SrCd$_2$O$_3$ (space group Immm) by ML-r²SCAN → electronic dielectric constant 4.8
La$_3$CrTi$_3$O$_{12}$ (space group Pm) by ML-HSE06, on the structure from r²SCAN+U → electronic dielectric constant 5.2
Ba2LaMoO6 (space group Cmc21) by ML-HSE → electronic dielectric constant 4.2
CdAl$_4$Sb$_4$Te (space group R3m) by ML-r²SCAN → electronic part of the relative permittivity at the r²SCAN level 10
Lu4Sn3Te3O9 (space group P-1) by ML-r²SCAN → electronic part of the relative permittivity at the r²SCAN level 6.8
NaTlAl$_2$Cl$_8$ (space group R$\bar{3}$) by ML-r²SCAN and r²SCAN+rVV10 → electronic dielectric constant 2.7
KLaCd$_2$Te$_4$ (space group P$\bar{3}$m1) by ML-HSE → electronic dielectric constant 6.4
Ag$_2$ZnSnS$_4$ (silver zinc tin sulfide) (space group P$\bar{1}$) by ML-r²SCAN → electronic part of the relative permittivity at the r²SCAN level 6.7
ScB$_7$P$_8$ (space group P$\bar{4}$2m) by ML-HSE06, on the structure from r²SCANh → optical dielectric constant ε$_∞$ calculated with HSE06 10
ordered Mg$_{0.5}$Cd$_{0.5}$Cl$_2$ (space group P$\bar{4}$m2) by ML-r²SCAN → electronic dielectric constant 2.8
CrMoO$_4$ (space group Cmm2) by ML-r²SCAN → electronic dielectric constant 8
FeV$_2$O$_7$ (space group P2$_1$) by ML-HSE → electronic dielectric constant 4.8
MgAlGaCN$_4$ (space group Pmn2$_1$) by ML-r²SCAN → electronic part of the relative permittivity at the r²SCAN level 4.1
CBe5O12 (space group R-3m) by ML-r²SCAN → electronic dielectric constant 2.5
Na$_3$CaNi$_2$(SbO$_4$)$_3$ (space group C2/c) by ML-HSE06, on the structure from r²SCAN+U → electronic dielectric constant 3.3
BeSe (space group R3m) by ML-HSE → electronic dielectric constant 5.5
beta-YF3-type gadolinium trifluoride by ML-HSE → electronic dielectric constant 2.6
PbNd2Fe2Se8 (space group No. 15) by ML-r²SCAN → electronic dielectric constant 12
Ca$_5$Ta$_2$O$_{12}$ (space group C2/m) by ML-HSE → electronic dielectric constant 3.5
SnHPO4 (space group P21/c) by ML-r²SCAN and r²SCAN+rVV10 → electronic dielectric constant 3.4
MgCo$_2$V$_2$O$_8$ (space group C2/m) by ML-HSE → electronic dielectric constant 4.2
Rb$_2$AsSe$_5$ (space group P$\bar{1}$) by ML-HSE → electronic dielectric constant 4.9
Y$_2$CClF (space group P321) by ML-PBEsol+U → electronic dielectric constant 6.4
AgHg$_2$AlTe$_4$ (space group I$\bar{4}$) by ML-r²SCAN → electronic part of the relative permittivity at the r²SCAN level 11
TiPO$_4$ (titanium(III) phosphate) (space group Cmcm) by ML-r²SCAN → electronic part of the relative permittivity at the r²SCAN level 3.7
La2(ZrN2)3 (space group C2/c) by ML-r²SCAN → electronic part of the relative permittivity at the r²SCAN level 9
CaMgCl$_4$ (space group Cmc2$_1$) by ML-r²SCAN → electronic dielectric constant 2.8
Li2SiSb2Te2Se4 (space group P-1) by ML-HSEsol → electronic dielectric constant 9
ZrSnH$_8$ (space group P2/c) by ML-r²SCAN and r²SCAN+rVV10 → electronic dielectric constant 5.5
CoO$_2$Cl (space group P1) by ML-r²SCAN → electronic part of the relative permittivity at the r²SCAN level 7.9
RaSc$_2$Te$_4$ (space group Pnma) by ML-r²SCAN → electronic part of the relative permittivity at the r²SCAN level 9
NaCaLa$_3$O$_6$ (space group R$\bar{3}$c) by ML-HSE → electronic dielectric constant 3.8